Provenance: each value below was estimated by a machine-learned model emulating the named method, and none was calculated or measured. Some random noise has been added.

Method: ML-predicted r2SCAN; property: work of separation; structure: the Cu(111)/Ta-ended tungsten carbide-type TaN(0001) junction incorporating an amount of B equivalent to 0.78 ML (remark: not checked against measurements); value: 3.10 J/m².
For reference, the ML-predicted HSE06 pair dissociation energy (energy needed to split the neutral pair into isolated neutral defects) for Mn occupying one Te site immediately neighbouring an extra Pt atom on the monolayer in monolayer MoTe2 is about 2.38 eV.
For reference, the ML-predicted HSE06 neutral-pair binding energy for the 1NN complex of one vanadium atom in place of a host Si atom with one Pt atom in an interstitial position in SiGe, ordered as zinc blende (the real alloy is random) is 2.23 eV.
The predicted interface segregation energy (referenced to the dopant inside the semiconductor, negative if the best interface site attracts it) for As substituting for Si at the junction of Yb and Si(110) (remark: an idealized interface), using ML-predicted r2SCAN, is -1.5 eV.
In ML-predicted HSE06, the binding energy (cost of moving the two defects far apart, all species neutral) associated with a defect pair in InP with a single Sb atom replacing P next to Hf on the In sublattice is 0.5 eV.
ML-predicted r2SCAN best-site segregation energy for a single F interstitial at the plane of contact between HfSi and SiGe(110) (remark: an idealized interface): -1.6 eV.
What does ML-predicted r2SCAN give for the interface segregation energy (lowest-energy interface site minus semiconductor bulk site) of an interstitial Ta atom placed at the MgY (relaxed from COD 1539461)-on-SiGe(001) interface (remark: an idealized interface)? about -1.6 eV.
This section concerns an extra Al atom between lattice sites sitting between the NiAl film and the Ge(110) surface (remark: an idealized interface), whose energy of segregation (dopant at the optimal interface site minus dopant in the semiconductor) in ML-predicted r2SCAN is -2.14 eV.
According to ML-predicted HSE06, the binding energy (cost of moving the two defects far apart, all species neutral) for substitutional Br on the Ge site as a nearest neighbour of substitutional Ru on the Si site in SiGe (F-43m) equals 2.1 eV.
Using ML-predicted r2SCAN, we find that the segregation energy (energy change on moving the dopant from inside the semiconductor to its most stable interface site) for Ga on the Si sublattice at the interface of Si(110) with an overlayer of PtGe2 (remark: an idealized interface) is about -0.8 eV.
Note on interstitial S at the interface of ZrMo2 on Si(110) (remark: an idealized interface): solute segregation energy (energy with the dopant at its preferred interface site less that with it in the semiconductor) with ML-predicted r2SCAN is -2.3 eV.
The interstitial detachment energy (cost of moving the added interstitial far from the cluster, all species neutral) that ML-predicted HSE06 assigns to the complex formed when one B atom in an interstitial position joins a dopant-vacancy complex of composition SV in germanium is 4.0 eV.
For the P_Ge substitutional defect at the boundary between Ge(111) and a film of V3Rh (remark: an idealized interface), the ML-predicted r2SCAN segregation energy (final minus initial energy as the dopant leaves the semiconductor interior for the best interface site) is -1.6 eV.
In the ML-predicted HSE06 description of zinc-blende ZnTe with the Mn_i defect sitting right next to Ni occupying one Zn site, the binding energy (energy released when two neutral defects form a neutral pair) is 1.52 eV.
The entry for the N_P substitutional defect and the Fe-on-In substitution in adjacent positions in the InP lattice (remark: all defects neutral) records the ML-predicted HSE06 defect-pair binding energy as -0.4 eV.
The value we adopt for the ML-predicted HSE06 pairwise binding energy of a vacancy on the O sublattice paired with Ba occupying one Ce site at nearest-neighbour distance in fluorite CeO2 (remark: all defects neutral) is about 3.1 eV.
The entry for Pt(001) on HfO2(-111) (baddeleyite structure) with N at a coverage of 0.39 ML trapped beneath the film (remark: this method failed a lab check: a work of adhesion's change between two substrates) records the ML-predicted r2SCAN+rVV10 relaxed separation work as 1.3 J/m².
